compound & theory & remark & result \\
\hline
amorphous As$_{38}$S$_{28}$Se$_{20}$Si$_{14}$ & ML-HSE06 & a learned potential made the glass & predicted band gap excluding tail states 2.44 eV \\
amorphous Si$_{0.41}$Y$_{0.28}$Sr$_{0.21}$Mg$_{0.1}$O$_{1.55}$ & ML-r²SCAN & a learned potential made the glass & predicted band gap including tail states 4.41 eV \\